Properties predicted by machine learning for possibly hypothetical materials.

We ran ML-r2SCAN+rVV10 on a-Si31.6B3.1Ba2Al2.3O36N25 (remark: a learned potential made the glass) and found that its E-modulus is 118 GPa. We ran ML-r2SCAN+rVV10 on a-Te-Sb-Se (21 at.% Sb and 6 at.% Se, balance Te) (remark: a learned potential made the glass) and found that its E-modulus is 20.4 GPa.